Crystal, Symmetry, System, Method, Remark, Result
Al5MgIrLa, Imm2, -, ML-r2SCAN meta-GGA, -, incompressibility 84 GPa
Nd3O4F, R-3m, -, ML-r2SCAN meta-GGA, without LO-TO splitting, highest optical phonon frequency at Γ 536 cm^-1
amorphous K54Ni46, -, -, ML-r2SCAN meta-GGA, a learned potential made the glass, density (d) 3.50 g/cc
amorphous As52Ti48 oxynitride with 8% N, -, -, an ML model of a learned potential, -, mass per unit volume 4.00 g/cc
amorphous Co75Y8P17 (at.%), -, -, ML-r2SCAN meta-GGA, a learned potential made the glass, formation energy E_f -0.19 eV atom⁻¹
amorphous SiO2/HfO2 stack with an oxide layer whose cations are 50% praseodymium and 50% tantalum, -, -, ML-r2SCAN meta-GGA, a learned potential made the glass; this method failed a lab check; the HfO2 is largely crystalline, ΔV_th -0.326 V
amorphous Si52Ta32Al16 oxynitride with 5% N, -, -, ML-r2SCAN meta-GGA, a learned potential made the glass, estimated bandgap energy with band tails included 3.32 eV
KDP, Cc, -, ML-r2SCAN+D4, -, E_form -1.96 eV atom⁻¹
GdBaGeSe3, Cmcm, -, ML-r2SCAN and r2SCAN+rVV10, -, ε_s 18.4
WCaCu2O6, I4/m, "(001) slab, from the bulk band edges", ML-HSE06 hybrid DFT, -, IP 7.04 eV
VRbCs2OCl5, I4mm, -, ML-r2SCAN+U, -, E_form -2.12 eV atom⁻¹
W3Hf on top of a-HfO2, -, -, ML-r2SCAN meta-GGA, a learned potential made the glass, work per unit area to separate the interface without relaxation 3.45 J m⁻²